AsSe4Te2Y8 (space group C2/m); ML-HSE06; predicted electronic band gap 0.0 eV
GeMn2Sn (space group P1); ML-r2SCAN; heat of formation 0.0 eV/atom
amorphous SiO2/HfO2 gate stack with 75% B–25% Hg oxide dipole layer; ML-r2SCAN (remark: a learned potential made the glass; this method failed a lab check; the HfO2 is largely crystalline); Vth shift -0.57 V
a-GaGeSbS (atomic ratio Ga:Ge:Sb:S = 29:37:9:25); ML-r2SCAN with HSE06's shift (remark: a learned potential made the glass; this method failed a lab check); predicted optical band gap Eg from the Tauc plot 0.7 eV